Estimated by a model fitted to DFT

RbSmO2 (10-11) [R-3m] with a Sr2PdO3 (001) [Immm] overlayer by ML-predicted r2SCAN+rVV10 → interfacial work of separation 0.48 J m-2
Ba2CaWO6 (001) [I4/m] with a Nb2C (100) [Pnma] overlayer by ML-predicted r2SCAN+rVV10 (remark: this method failed a lab check: work of separation) → interfacial work of separation 2.08 J m-2
TiRe (111) [Pm-3m] with a Nb3Si2 (111) [P4/mbm] overlayer by ML-predicted r2SCAN+rVV10 → interfacial work of separation 4.88 J m-2
MgSe2 (100) [Pa-3] with a PmPo (100) [Fm-3m] overlayer by ML-predicted r2SCAN+rVV10 (remark: this method failed a lab check: work of separation) → interfacial work of separation 1.06 J m-2
CaNb2O4 (010) [Pbcm] with a Pb (110) [Fm-3m] overlayer by ML-predicted r2SCAN+rVV10 (remark: this method failed a lab check: work of separation) → interfacial work of separation 1.01 J m-2
Hf2S (0001) [P6_3/mmc] with a Zr3Te (110) [I-4] overlayer by ML-predicted r2SCAN+rVV10 → interfacial work of separation 3.93 J m-2
RuP2 (101) [Pnnm] with a Ga2O3 (100) [C2/m] overlayer by ML-predicted r2SCAN+rVV10 → interfacial work of separation 0.81 J m-2
P42/n Ag4SiO4(101) on R-3m Sb2Te3(0001) by ML-predicted r2SCAN+rVV10 → interfacial work of separation 0.79 J m-2
LaRh (010) [Cmcm] with a NbP (103) [I4_1md] overlayer by ML-predicted r2SCAN+rVV10 → interfacial work of separation 2.14 J m-2
ThN (111) [Fm-3m] with a HfN (100) [Fm-3m] overlayer by ML-predicted r2SCAN+rVV10 → interfacial work of separation 2.69 J m-2
P63/mmc Re(10-10) on I4/mcm Zr2Si(101) by ML-predicted r2SCAN+rVV10 → interfacial work of separation 4.29 J m-2
Nb (110)/BeO (11−20) stack by ML-predicted r2SCAN+rVV10 (remark: this method failed a lab check: a work of adhesion's change between two substrates) → interfacial work of separation 1.32 J m-2
SeO2 (100) [P4_2/mbc] with a CoSn (10-10) [P6/mmm] overlayer by ML-predicted r2SCAN+rVV10 (remark: this method failed a lab check: work of separation) → interfacial work of separation 1.43 J m-2
RuAl (100) [Pm-3m] with a Tm (0001) [P6_3/mmc] overlayer by ML-predicted r2SCAN+rVV10 → interfacial work of separation 5.09 J m-2
NiSi2 (111) [Fm-3m] with a Ti4O5 (101) [I4/m] overlayer by ML-predicted r2SCAN+rVV10 → interfacial work of separation 3.34 J m-2
Ba4Sb2O (001) [I4/mmm] with a TiRe (111) [Pm-3m] overlayer by ML-predicted r2SCAN+rVV10 (remark: this method failed a lab check: work of separation) → interfacial work of separation 1.7 J m-2
Pnma PtSi(100) on Pnma Sb2S3(100) by ML-predicted r2SCAN+rVV10 (remark: this method failed a lab check: work of separation) → interfacial work of separation 1 J m-2
Be (0001)/TiAl-terminated Ti3AlN (111) stack by ML-predicted r2SCAN+rVV10 (remark: this method has passed no lab check, and failed one on pairs that react) → interfacial work of separation 3.82 J m-2
Pm-3m HfRu(110) on I4/mcm Zr2Si(101) by ML-predicted r2SCAN+rVV10 → interfacial work of separation 3.39 J m-2
RbTbSe2 (0001) [R-3m] with a Ta2Ni (110) [I4/mcm] overlayer by ML-predicted r2SCAN+rVV10 (remark: this method failed a lab check: work of separation) → interfacial work of separation 0.54 J m-2
Fm-3m AgBr(110) on I-42m Cu2ZnGeSe4(101) by ML-predicted r2SCAN+rVV10 → interfacial work of separation 0.64 J m-2
Im-3m Na(110) on Pnma GeS(100) by ML-predicted r2SCAN+rVV10 (remark: this method failed a lab check: work of separation) → interfacial work of separation 0.61 J m-2
TiB2 (0001) [P6/mmm] with a TiRu (100) [Pm-3m] overlayer by ML-predicted r2SCAN+rVV10 → interfacial work of separation 6 J m-2
LuRh2 (111) [Fd-3m] with a Co (0001) [P6_3/mmc] overlayer by ML-predicted r2SCAN+rVV10 → interfacial work of separation 3.65 J m-2